Learned estimates of DFT results for real and hypothetical materials (not simulated directly)

## hexagonal SrGa2P2 [P6_3/mmc], at 300 K
ML-r²SCAN results
isotopically pure lattice thermal conductivity: 10.2 W/(m K)

## orthorhombic HfO(CO3) [Pbca]
ML-r2SCAN+rVV10 results
mean electron effective mass: 1.83 m_e